Values estimated by a neural network for possibly hypothetical materials:

Calculations on Cu(SCN)2(101) surface (P-1, No. 2) (from the bulk band edges) with ML-HSE06 hybrid DFT yield an ionization energy of 7.1 eV. Calculations on Tl2Se2O7(010) surface (P1, No. 1) (from the bulk band edges) with ML-HSE06 hybrid DFT yield an ionization energy of 7.6 eV. With ML-HSE06 hybrid DFT, we obtain for the (100) surface of Mn2ScSbO6 (P21/c) (from the bulk band edges) an ionization energy of 6.2 eV. Calculations on LiNbIrAl(110) surface (F-43m, No. 216) (from the bulk band edges) with ML-r2SCAN meta-GGA yield an ionization energy of 3.9 eV. Calculations on the (001) surface of ScNbO4 (P21/c) (from the bulk band edges) with ML-r2SCAN meta-GGA yield an ionization energy of 6.9 eV. With ML-HSE06 hybrid DFT, we obtain for CuNbS3(011) surface (Pnma, No. 62) (from the bulk band edges) an ionization energy of 5.9 eV. With ML-HSE06 hybrid DFT, we obtain for the (100) surface of Ho2SeS2 (P1) (from the bulk band edges) (remark: 4f levels left out) an ionization energy of 6.1 eV. With ML-r2SCAN+rVV10, we obtain for Cs4AuI3(110) surface (P4/mmm, No. 123) (from the bulk band edges) an ionization energy of 4.5 eV.